Estimates, from a fitted model

For each compound: ML-estimated fundamental band gap [eV]; ML-estimated average atomic volume [Å³]
YIn2ClO4 = 3.53 15.1
Mg0.88Zn0.12O = 6.63 9.4
CaAl4Sb2O12 = 5.35 10.1
CrTeI = 0.79 29
CsPbBr0.34Cl2.66 = 2.85 35
Na3InSe3 = 2.47 27
CdGe2S3 = 1.88 22
Zr2K3S11F = 2.43 24